Estimates, from a fitted model

# ML-estimated band gap [eV]; ML-estimated bulk modulus [gigapascals]; ML-estimated formation enthalpy [eV/atom]; ML-estimated static dielectric constant ε_s; ML-estimated Debye temperature [K]
BaTiN2 is 1.6, 104, -1.5, 25.4, 381
C3Si is 3.1, 227, 0.00, 7.8, 1190
Li0.1K0.9AsS2 is 2.2, 16.1, -0.73, 11.4, 194
Ba2Cu(AsO4)2 is 2.9, 59, -2.2, 7.9, 298
MnTeSe3 is 1.2, 34.4, -0.36, 20.6, 195
CsZnInTe3 is 1.9, 17.3, -0.75, 9.5, 139
Tl3V0.9P0.1S4 is 1.8, 26.8, -0.58, 21.2, 144
BaAu2O3F2 is 2.4, 75, -1.5, 8.3, 222
RbGdHgSe3 is 2.4, 30.2, -1.4, 14.0, 156
Na0.8AlAg0.2S2 is 3.5, 34.2, -1.4, 7.9, 278
BIn3Na9P7 is 1.7, 27.6, -0.45, 12.7, 259
Zr0.27Ti0.73S3 is 1.2, 45.9, -1.3, 13.5, 322
Cs2Hg0.2Co0.8Se2H4O2 is 2.3, 19.0, -1.0, 7.6, 159
CsSnP is 1.0, 24.8, -0.46, 11.8, 189
Cd0.1SeZn0.9 is 2.5, 63, -0.8, 9.1, 262
TlHgSe2 is 1.0, 27.3, -0.28, 24.8, 122
Rb1.96K0.04LiAsO4 is 5.3, 36.7, -2.0, 7.3, 274
Li2MnSiS4 is 3.4, 50, -1.2, 7.7, 348
Ca2GdPdH7 is 1.7, 59, -0.63, 13.5, 385
Cd0.05In0.95Te0.07As0.93 is 0.55, 57, -0.28, 15.4, 232
Mn2.85Ba0.15Ta2O8 (I4_1/a) is 2.9, 149, -2.7, 19.8, 410
Rb3Ta3(BiO6)2 is 3.3, 87, -2.4, 74, 316
BeZn4S5 is 4.0, 84, -1.1, 8.4, 379
KRb2TmCl6 is 6.8, 18.0, -2.5, 6.4, 181